Machine-learning estimates, not calculations

crystal & method & ideal work of separation (W$_{sep}$) [J m-2] \\
\hline
film of Ga(111) (Cmce) on WC(10$\bar{1}$0) (P$\bar{6}$m2) & ML-predicted r2SCAN+rVV10 & 2.42 \\
Fm-3m CaS(100) on Immm K2PtS2(001) & ML-predicted r2SCAN+rVV10 & 0.28 \\
Cmcm ZrSi2(001) on I4/mmm MoSi2(001) & ML-predicted r2SCAN+rVV10 & 2.56 \\
film of MgAl$_{2}$Se$_{4}$(0001) (R$\bar{3}$m) on MgGeP$_{2}$(110) (I$\bar{4}$2d) & ML-predicted r2SCAN+rVV10 & 0.19 \\